Properties predicted by machine learning for possibly hypothetical materials (not calculations).

Crystal & Space group & Case & Functional & Remark & Result \\
\hline
Li6Y2LuHf3N9 & R3m & v_N defect & ML-r2SCAN with HSE06 band edges & further charges may be stable & trap level E_t − E_v (1+/0) 2.12 eV \\
LiYbSe2 & R-3m & - & ML-r2SCAN+rVV10 & - & enthalpy of formation -1.76 eV atom⁻¹ \\
Sc8MgHf9B36 (10-14) & R-3m & - & ML-r2SCAN meta-GGA & - & surface energy 3.20 J m⁻² \\
In0.1875Al0.125Ga0.6875As/GaAs1−xPx (x = 0.5625) interface, strained to AlAs (001) & - & - & ML-HSE06+SOC & this method failed a lab check & conduction band lineup (GaAs0.4375P0.5625 measured from In0.1875Al0.125Ga0.6875As) 0.33 eV \\
AuBa2NbO6 (210) & Fm-3m & - & ML-r2SCAN meta-GGA & - & IP 4.65 eV \\
diamond(110)–Rh2Sn interface & - & - & ML-r2SCAN meta-GGA & - & interfacial energy 4.29 J m⁻² \\
bilayer Sr2FeO3Br & - & - & ML-r2SCAN+rVV10 & this method failed a lab check & work of adhesion (W_ad) 0.324 J m⁻² \\
a-Ge24S76 & - & - & ML-r2SCAN+D3 & a learned potential made the glass & energy of formation -0.18 eV atom⁻¹ \\
Cu2ZnSnO4 & Pbcn & - & ML-HSE06 hybrid DFT & - & ε_∞ 4.55 \\
Mg3SrTe4 (10-10) & P63/mcm & - & ML-r2SCAN meta-GGA & - & IP 5.20 eV \\
R-3c Ga2O3(01-12) on I4/mmm Li2CN2(101) & - & - & ML-r2SCAN+rVV10 & this method failed a lab check & ideal work of separation (W_sep) 1.12 J m⁻² \\
La2O(SeO3) & P21/c & - & ML-r2SCAN meta-GGA & - & average electron effective mass 1.93 mₑ \\